These calculated values have been blurred a little, so none is exact

With approximate HSE06, we obtain for Al on Hf's site next to interstitial H in monoclinic HfO2 (P21/c) an association energy for Al_Hf(0) + H_i(+1) → Al_Hf–H_i(+1) of -0.03 eV.
Calculations on the C_N-Si_Ga complex in hexagonal GaN with approximate HSE06 yield a pair binding energy for a Fermi level at mid-gap of 1.22 eV.
Calculations on a complex of phosphorus on the germanium site and substitutional antimony on the silicon sublattice in zinc-blende SiGe (F-43m) (an ordered alloy) with approximate HSE06 (remark: P_Ge–Sb_Si(+2) can rearrange into a lower defect) yield a binding energy (positive if they attract) (P_Ge(+1) + Sb_Si(+1) → P_Ge–Sb_Si(+2)) of -0.82 eV.
Calculations on the Ti_Si-V_Si pair in 4H-SiC with approximate HSE06 (remark: Ti_Si–v_Si(-1) can rearrange into a lower defect; Ti_Si–v_Si can rearrange into a lower defect; v_Si can rearrange into a lower defect) yield a pair binding energy at total charge -1 of 0.08 eV.